Machine-learning estimates, not calculations

ML-predicted r2SCAN+rVV10 gives cubic Pd13Te3 (100) grown on cubic LaSe (100) a W_sep of 2.39 J/m2.